Machine-learning estimates, not calculations

formula  space group  system  theory  result
CdTe  F-43m  Ba_Cd bound to a nearest-neighbour Cd vacancy in charge state -2, zinc-blende  ML-estimated HSE06  energy barrier for diffusion (excluding formation) 1.65 eV
SiGe  -  interstitially diffusing Nb carrying total charge -1, ordered zinc-blende  estimated HSE06  migration barrier 1.93 eV